Surrogate-model predictions

formula; functional; remark; work of separation [J/m²]
LaMg₃(100) (Fm3̄m)/GdScO₃(100) (Pnma) interface; ML-r2SCAN+rVV10; this method failed a lab check: work of separation; 1.52
P42/mnm CoGa3(100) on R-3m Ti8C5(01-12); ML-r2SCAN+rVV10; -; 3.16
Co₂FeAl(100) (Fm3̄m)/FeNi₃(100) (Pm3̄m) interface; ML-r2SCAN+rVV10; -; 4.43
RuO₂(100) (P4₂/mnm)/PdS(001) (P4₂/m) interface; ML-r2SCAN+rVV10; this method failed a lab check: work of separation; 0.82